ML estimates (not calculations)

According to ML-DFT-r2SCAN, Sr2AuZn2 in Amm2 has a plasma energy ħω_p of 4.17 eV. According to an ML model of a learned potential, amorphous tantalum silicon yttrium scandium oxynitride (Ta0.5Si0.3Y0.16Sc0.04O1.284N0.577) has a specific mass of 6.00 g/cm3. According to ML-HSE06 + spin-orbit coupling, Ga0.8125In0.1875As/In0.0625Al0.3125Ga0.625As0.5P0.5 on GaAs(001) (remark: this method failed a lab check) has a conduction band lineup (In0.0625Al0.3125Ga0.625As0.5P0.5 measured from In0.1875Ga0.8125As) of 0.45 eV. At the ML-DFT-r2SCAN level, TiZrAs in Pnma, No. 62 shows a bulk modulus B of 140 GPa. According to ML-r²SCAN+rVV10, monoclinic Cu6Sn5(001) on top of cubic SrMg(100) (remark: this method failed a lab check) has a work of separation W_sep of 1.99 J m⁻². At the ML-DFT-r2SCAN level, Ca2Mg4HgS7 in R-3m, No. 166 shows a shear modulus G of 38.9 GPa. At the ML-RPBE level, the (001) face of Sr2LaCuCa2Mo2O12 in P2_1, No. 4 shows a carbon adsorption energy calculated with the RPBE functional of 4.15 eV. At the ML-r²SCAN+rVV10 with HSE06 band edges level, triclinic Ca2V2O7(101) deposited on rhombohedral LaAlO3(10-14), lattice match 2 shows a valence band lineup (Ca2V2O7 measured from LaAlO3) of -0.75 eV.